Surrogate-model predictions for possibly hypothetical materials

When W2Co3IrMg2 in P-4m2 is calculated with ML-DFT (r2SCAN), the P(EF) is 57 %.

When tetragonal La₄RuZn₃ in I4/mmm, #139 is calculated with ML-DFT (r2SCAN), the P(EF) is 2 %.

When monoclinic Mo₅VW₂ in P2/m, #10 is calculated with ML-DFT (r2SCAN), the P(EF) is -3 %.

When Ti5MnIr6 in Immm is calculated with ML-DFT (r2SCAN), the P(EF) is 0 %.